Crystal & Space group & Functional & Remark & Result \\
\hline
Cd$_{0.125}$Mg$_{0.875}$Se/Al$_{0.5625}$Ga$_{0.4375}$As$_{0.25}$Sb$_{0.75}$ heterostructure, (001) orientation, at the in-plane lattice constant of InP & - & ML-HSE06 with spin–orbit coupling & this method failed a lab check & electron barrier from the first layer into the second 0.30 eV \\
Sr$_{0.5}$Pb$_{0.5}$Zr$_{0.5}$Hf$_{0.5}$O$_{3}$/CaZr$_{0.75}$Sn$_{0.25}$O$_{3}$ heterostructure, (001) orientation, at the in-plane lattice constant of CaTiO$_{3}$ & - & an ML model of a dielectric-dependent hybrid with spin–orbit coupling & this method failed a lab check & hole barrier from the first layer into the second 1.46 eV \\
Ca$_{2}$HfOSZr (100) surface & C2/m, monoclinic & ML-r²SCAN+rVV10 & - & work function 2.89 eV \\
amorphous Ag6Te39Se55 & - & ML-r²SCAN+rVV10 & a learned potential made the glass & formation energy 0.09 eV/atom \\